(ZnO)0.478(Al2O3)0.201(SnO2)0.264(Ga2O3)0.057 glass / ML-r²SCAN+rVV10 (remark: a learned potential made the glass) / Young's modulus 120 GPa
Ge10P12Te22S56 glass / ML-r²SCAN+rVV10 (remark: a learned potential made the glass) / Young's modulus 15 GPa
amorphous In30Si33Se25Te12 / ML-r²SCAN+rVV10 (remark: a learned potential made the glass) / Young's modulus 42 GPa
amorphous Al48Na39Ti13 oxide / ML-r²SCAN+rVV10 (remark: a learned potential made the glass) / Young's modulus 76 GPa